Machine-learning estimates, not calculations

{"formula": "SiGe", "case": "Au in interstitial configuration carrying total charge 0, ordered zinc-blende", "xc": "ML-r2SCAN", "migration barrier [eV]": 0.48}
{"formula": "diamond cubic Si", "sg": "Fd-3m", "case": "Br substituting for Si paired with a Cl interstitial", "xc": "ML-estimated HSE06", "remark": "shallow levels aren't counted", "transition level above valence band (+2/+1) [eV]": 0.49}
{"formula": "zinc-blende AlAs", "case": "Al_As-V_As pair", "xc": "ML-predicted HSE06", "pair binding energy for a Fermi level at the valence band's top [eV]": -0.08}
{"formula": "orthorhombic Si2N2O", "case": "nearest-neighbour pair of substitutional Zn on the Si site and P on the O sublattice", "xc": "ML-predicted HSE06", "binding energy associated with P_O(0) + Zn_Si(-1) → P_O–Zn_Si(-1) [eV]": 1.65}
{"formula": "C", "case": "mobile interstitial As in the 0 charge state, diamond-cubic", "xc": "ML-HSE06", "migration energy [eV]": 4.43}
{"formula": "β-Ga2O3", "sg": "C2/m", "case": "single C atom replacing O next to the Mn interstitial", "xc": "ML-estimated HSE06", "stabilization energy of the pair in C_O(0) + Mn_i(+2) → C_O–Mn_i(+2) [eV]": 0.79}
{"formula": "rhombohedral LaAlO3", "case": "interstitial Mn next to interstitial Mn", "xc": "ML-estimated HSE06", "remark": "shallow levels aren't counted", "transition level above valence band (+4/+3) [eV]": 2.19}
{"formula": "wurtzite ZnO", "sg": "P63mc", "case": "nearest-neighbour pair of an interstitial N atom and the Zn_i defect", "xc": "estimated HSE06", "binding energy (positive if they attract) (N_i(0) + Zn_i(+2) → N_i–Zn_i(+2)) [eV]": 0.67}
{"formula": "cubic BAs", "case": "Al on B's site next to S on As's site", "xc": "surrogate HSE06", "binding energy with pair and constituents neutral [eV]": 0.49}
{"formula": "4H-SiC", "case": "O_C-Zn_C pair", "xc": "surrogate HSE06", "remark": "shallow levels aren't counted", "+1/0 thermodynamic level (from VBM) [eV]": 0.95}
{"formula": "hexagonal La2O3", "sg": "P-3m1", "case": "Ge on La's site next to Mo on La's site", "xc": "surrogate HSE06", "remark": "shallow levels aren't counted", "0/-1 level, VBM-referenced [eV]": 4}
{"formula": "wurtzite GaN", "case": "Mn at a site normally held by Ga next to an interstitial K atom", "xc": "ML-HSE06", "binding energy (positive if they attract) (Mn_Ga(+1) + K_i(+1) → Mn_Ga–K_i(+2)) [eV]": -0.14}